ML estimates for possibly hypothetical materials

orthorhombic Ni2Si (100) on a cubic BaO (100) substrate, fit 2
functional: ML-r2SCAN+rVV10
remark: this method failed a lab check
W_sep: 1.63 J/m²